Q: What does ML-HSE06 give for a Te vacancy defect in Cu3NbTe4 [P-43m, No. 215] (remark: further charges may be stable)?
A: The transition level ε(+/0) measured from the VBM is 0.68 eV.

Task: estimate the ML-DD-RSH-CAM result for Sb on Ge's site in Na4GeO4 [P-1] (remark: further charges may be stable).
Answer: transition level ε(+/0) measured from the VBM 5.33 eV

Task: estimate the ML-r²SCAN with HSE06 band edges result for Si at the Zr position in Sm2ZrS5 [Pnma, No. 62] (remark: further charges may be stable; 4f levels left out).
Answer: transition level ε(+/0) measured from the VBM 0.16 eV

Task: estimate the ML-r²SCAN with HSE06 band edges result for an O vacancy defect in Ba3ZnO4 [Cm, No. 8] (remark: further charges may be stable).
Answer: transition level ε(+/0) measured from the VBM 2.71 eV

Q: What does ML-DD-RSH-CAM give for P vacancy in SrSn7P10 [P1] (remark: further charges may be stable)?
A: The transition level ε(+/0) measured from the VBM is 0.69 eV.

Task: estimate the ML-HSE06 result for Cu on the Mg site in CuMg2AlS4 [I-42m, No. 121] (remark: further charges may be stable).
Answer: transition level ε(+/0) measured from the VBM 0.15 eV

Task: estimate the ML-r²SCAN with HSE06 band edges result for Sb on Sn's site in Cu2BeSnS4 [I-42m] (remark: further charges may be stable).
Answer: transition level ε(+/0) measured from the VBM 0.49 eV

Q: What does ML-DD-RSH-CAM give for Ti at the Ga position in CdGa4As4S [R3m, No. 160] (remark: further charges may be stable)?
A: The transition level ε(+/0) measured from the VBM is 0.47 eV.